Neural-network predictions (not simulated directly)

compound  method  remark  static dielectric constant ε0
amorphous ZnO-Ga2O3-GeO2-SnO2 (molar ratio 66.7:9.3:16.4:7.7)  ML-DFT (r2SCAN)  a learned potential made the glass  12.1
amorphous Ge45Te30Ga25  ML-DFT (r2SCAN)  a learned potential made the glass  20.1
amorphous Al2O3-ZnO-In2O3-SnO2 (molar ratio 30.7:32.9:12.1:24.3)  ML-DFT (r2SCAN)  a learned potential made the glass  11.9
amorphous ZrO2-Al2O3-SiO2 (molar ratio 65.5:14.9:19.5)  ML-DFT (r2SCAN)  a learned potential made the glass  15.4
amorphous In2O3-SnO2-ZnO (35.2 mol% SnO2 and 4.8 mol% ZnO, balance In2O3)  ML-DFT (r2SCAN)  a learned potential made the glass  15.9
amorphous ZrO2-MgO-B2O3-TiO2 (molar ratio 66:23:4.7:6.3)  ML-DFT (r2SCAN)  a learned potential made the glass  19.8
amorphous B0.58C0.05N0.21H0.16 (mass density 1.741 g cm⁻³)  ML-DFT (r2SCAN)  a learned potential made the glass  6.67
amorphous Ta2O5-WO3-TiO2 (molar ratio 41.8:31.2:27)  ML-DFT (r2SCAN)  a learned potential made the glass  18.3
amorphous SiO2-In2O3-HfO2 (molar ratio 78.5:10.5:11)  ML-DFT (r2SCAN)  a learned potential made the glass  6.40
amorphous HfO2-Al2O3-La2O3 (molar ratio 80.2:12:7.8)  ML-DFT (r2SCAN)  a learned potential made the glass  18.1
amorphous Si0.63Al0.37O0.89N0.62  ML-DFT (r2SCAN)  a learned potential made the glass  7.37
amorphous Zn71In17Al12 oxide  ML-DFT (r2SCAN)  a learned potential made the glass  12.5
amorphous Ge52Se27Te21  ML-DFT (r2SCAN)  a learned potential made the glass  26.0
amorphous ZrO2-HfO2-La2O3 (molar ratio 61.8:25.8:12.4)  ML-DFT (r2SCAN)  a learned potential made the glass  23.2
amorphous Ti74In20W6 oxide  ML-DFT (r2SCAN)  a learned potential made the glass  26.9
amorphous Hf62Ti25La13 oxide  ML-DFT (r2SCAN)  a learned potential made the glass  21.8
amorphous Hf0.57Al0.26Ba0.17O1.02N0.46  ML-DFT (r2SCAN)  a learned potential made the glass  16.4
amorphous In66Ga19W9Sn6 oxide  ML-DFT (r2SCAN)  a learned potential made the glass  15.9
amorphous B0.33C0.08N0.24H0.35 (mass density 2.007 g cm⁻³)  ML-DFT (r2SCAN)  a learned potential made the glass  5.83
amorphous SiO2-Al2O3-P2O5 (molar ratio 62.1:25.5:12.4)  ML-DFT (r2SCAN)  a learned potential made the glass  4.67
amorphous ZrO2-SnO2 (31 mol% SnO2, balance ZrO2)  ML-DFT (r2SCAN)  a learned potential made the glass  20.1
amorphous Se55Te27As18  ML-DFT (r2SCAN)  a learned potential made the glass  17.5
amorphous Si62Zr21Ni17 oxynitride with 66% N  ML-DFT (r2SCAN)  a learned potential made the glass  12.2
amorphous ZrO2-HfO2-SrO (molar ratio 65:26:9)  ML-DFT (r2SCAN)  a learned potential made the glass  21.4
amorphous Sn33Nb30Zn26Hf11 oxide  ML-DFT (r2SCAN)  a learned potential made the glass  17.5
amorphous Ge49Sn27S24  ML-DFT (r2SCAN)  a learned potential made the glass  29.2
amorphous Zr0.92B0.08O0.52N0.96  ML-DFT (r2SCAN)  a learned potential made the glass  29.3
amorphous Se52Ge32As16  ML-DFT (r2SCAN)  a learned potential made the glass  12.3
amorphous SnO2-Al2O3-MgO (molar ratio 76.3:15.6:8.1)  ML-DFT (r2SCAN)  a learned potential made the glass  13.1
amorphous S41Si38Ge21  ML-DFT (r2SCAN)  a learned potential made the glass  10.1
amorphous Zr32Hf31Ti22Sc15 oxide  ML-DFT (r2SCAN)  a learned potential made the glass  22.6
amorphous Se53Ge37Hf10  ML-DFT (r2SCAN)  a learned potential made the glass  17.3